About these data: all values are estimated by a machine-learned model of the named method and are neither calculated nor measured. Some random noise has been added.

The entry for the nearest-neighbour configuration of Hf on the Zn sublattice and one vanadium atom in an interstitial position in InGaZnO4 (P2/m) records the ML-estimated HSE06 defect binding energy (pair and separate parts all uncharged, positive means bound) as -0.3 eV.
[ML-estimated r2SCAN] The interfacial segregation energy for a single Au interstitial at the interface that Si(111) forms with CuZn (remark: an idealized interface) is -2.1 eV.
If you need the relaxed adhesion energy (work per area to split the interface, minimized over which surface keeps the impurity) for Sn(100) bonded to CaF2(111) (fluorite structure) with 4.4 atoms/nm² of B in between (remark: not checked against measurements), ML-estimated r2SCAN gives about 0.2 J/m².
Applied to an interface between AuCu3 and Si(001) containing one B atom in place of a host Si atom (remark: an idealized interface), ML-estimated r2SCAN gives the interfacial dopant segregation energy as -1.0 eV.
ML-estimated HSE06 predicts the total complex binding energy (summed formation energies of the neutral constituents minus that of the neutral cluster) for a vacancy with one S and three Al on neighbouring lattice sites in silicon to be 6.26 eV.
As for Si containing an interstitial Zr atom and substitutional Al on the Si site as nearest neighbours (remark: all defects neutral), the defect-pair binding energy with ML-estimated HSE06 comes out at about 2.1 eV.
With ML-estimated r2SCAN, the relaxed work of adhesion for a layer of Tl(0001) on a substrate of Mo2C(110) (ζ-Fe2N structure) with H at 0.82 monolayer coverage sandwiched between them (remark: not checked against measurements) is 0.9 J/m².
In the ML-estimated HSE06 description of P substituting for O immediately neighbouring a single Cu atom replacing Si in SiO2, the neutral binding energy (referenced to the two isolated neutral defects, positive if pairing is favoured) is 4.94 eV.
This section concerns the Al_i defect with Ca at a site normally held by Sc as its nearest neighbour in Sc2O3 (Ia-3), whose neutral-pair binding energy in ML-estimated HSE06 is 6.03 eV.
If ML-estimated r2SCAN is used for the Pd(111)/ZnO(11-20) (wurtzite structure) interface after the addition of C at a dose of 1.3e15 cm^-2 (remark: not checked against measurements), the resulting relaxed work of adhesion is 0.3 J/m2.
Going by ML-estimated HSE06, the neutral-pair binding energy (positive when the pair is more stable than its separate neutral parts) for the Ga_Al substitutional defect with the N interstitial as its nearest neighbour in α-Al2O3 should be 0.8 eV.
The ML-estimated HSE06 prediction for the total neutral-cluster binding energy of the dopant-decorated vacancy N2ZnV in germanium is about 4.1 eV.
With the ML-estimated HSE06 functional, the pair stabilization energy (energy saved by combining two neutral defects into a neutral complex) for the 1NN complex of substitutional Cr with Ge on a host lattice site in Si (Fd-3m) works out to 0.32 eV.
